Formula; Theory; Remark; Electron barrier [eV]
single-layer MoSSe (Se side down) on a Ta2Se electrode; ML-r2SCAN+rVV10 with HSE06 band edges; this method failed a lab check; 0.4
single-layer titanium trisulfide on an aluminum(110) electrode; ML-r2SCAN+rVV10 with HSE06 band edges; this method failed a lab check; 0.1
monolayer antimonene on TaC(100); ML-r2SCAN+rVV10 with HSE06 band edges; this method failed a lab check; 0.5
single-layer molybdenum ditelluride on a platinum(111) electrode; ML-r2SCAN+rVV10 with HSE06 band edges; this method failed a lab check; 0.9
single-layer palladium diselenide on a niobium diselenide electrode; ML-r2SCAN+rVV10 with HSE06 band edges; this method failed a lab check; 1.7
monolayer α-In2Se3 (tetrahedral In down) on Mg(10-10); ML-r2SCAN+rVV10 with HSE06 band edges; this method failed a lab check; 0.0
monolayer WSi2N4 on Cu(111); ML-r2SCAN+rVV10 with HSE06 band edges; this method failed a lab check; 1.2
single-layer germanium selenide on a Td-MoTe2 electrode; ML-r2SCAN+rVV10 with HSE06 band edges; this method failed a lab check; 1.5
single-layer WSi2N4 on a zinc(0001) electrode; ML-r2SCAN+rVV10 with HSE06 band edges; this method failed a lab check; 1.0
single-layer bismuth selenide on a palladium(111) electrode; ML-r2SCAN+rVV10 with HSE06 band edges; this method failed a lab check; -0.5
single-layer gallium(II) sulfide on a hafnium nitride (100) electrode; ML-r2SCAN+rVV10 with HSE06 band edges; this method failed a lab check; 0.6
single-layer phosphorene on an osmium(10-10) electrode; ML-r2SCAN+rVV10 with HSE06 band edges; this method failed a lab check; 0.6
single-layer platinum diselenide on an iridium ditelluride electrode; ML-r2SCAN+rVV10 with HSE06 band edges; this method failed a lab check; 0.8
single-layer tungsten diselenide on a nickel ditelluride electrode; ML-r2SCAN+rVV10 with HSE06 band edges; this method failed a lab check; 1.1
single-layer germanium monosulfide on a tin(101) electrode; ML-r2SCAN+rVV10 with HSE06 band edges; this method failed a lab check; 1.0
single-layer tin monosulfide on a palladium(100) electrode; ML-r2SCAN+rVV10 with HSE06 band edges; this method failed a lab check; 0.8